Task: estimate the ML-RPBE result for the (100) AgAsS surface (space group Pca2_1, #29).
Answer: RPBE Ead(OH) 1.11 eV

Task: estimate the ML-RPBE result for the (311) surface of BaSrMgIn (space group F-43m).
Answer: DFT (RPBE) adsorption energy for H* -0.41 eV

Q: What does ML-RPBE give for the (10-1) NaSrP3O9 surface (space group P-1, #2)?
A: The DFT (RPBE) adsorption energy for H* is 1.63 eV.

Task: estimate the ML-r²SCAN result for the (023) surface of Tc3Se4N (space group Cmcm).
Answer: DFT-r2SCAN adsorption energy of atomic hydrogen -0.30 eV